Mg2HgCdSe4 in I-42m by ML-r2SCAN meta-GGA (remark: without LO-TO splitting) => highest zone-center phonon frequency 283 cm⁻¹
TiNi5Ga2 in I4/mmm, no. 139 by ML-r2SCAN meta-GGA => predicted band gap 0.0 eV
Ca4CuAl3 in Pmm2, no. 25 by ML-r2SCAN meta-GGA => bulk modulus 36 GPa
Ba2TiMoO6 in P-6m2, no. 187 by ML-r2SCAN+U => formation energy -3.0 eV per atom
Rb4GeTe5Pd3Se4 in P21, no. 4 by ML-r2SCAN+rVV10 => hole mass 2.0 m_e
Ac2Zn2O5 in Pnma, no. 62 by ML-HSE06 hybrid DFT => predicted band gap 3.0 eV
CaNi5P3 in P-3m1, no. 164 by ML-r2SCAN+rVV10, quasi-harmonic to first order => mean linear thermal expansion at 300 K by r2SCAN 12 10⁻⁶/K
Na2Sn2(SO4)3 in P213, no. 198 by ML-r2SCAN meta-GGA => mean electron effective mass 5 electron masses